amorphous Ge4S48Se48 / ML-r2SCAN (remark: a learned potential made the glass) / static dielectric constant ε0 6.10
amorphous Si–N–H (78 at.% Si, 14 at.% N and 8 at.% H, mass density 2.346 g cm⁻³) / ML-r2SCAN (remark: a learned potential made the glass) / static dielectric constant ε0 15.4
amorphous Lu0.52Al0.48O1.5 / ML-r2SCAN (remark: a learned potential made the glass) / static dielectric constant ε0 12.0
amorphous Ta0.56Si0.44OxNy (N/(N+O) = 0.25) / ML-r2SCAN (remark: a learned potential made the glass) / static dielectric constant ε0 12.3
amorphous Si0.77Li0.23OxNy (N/(N+O) = 0.08) / ML-r2SCAN (remark: a learned potential made the glass) / static dielectric constant ε0 5.18
amorphous Ge0.76Sc0.24O1.88 / ML-r2SCAN (remark: a learned potential made the glass) / static dielectric constant ε0 9.0
amorphous Si79B21 oxynitride with 16% N / ML-r2SCAN (remark: a learned potential made the glass) / static dielectric constant ε0 4.18
amorphous Nb0.67Ti0.19Ta0.14O2.405 / ML-r2SCAN (remark: a learned potential made the glass) / static dielectric constant ε0 24.6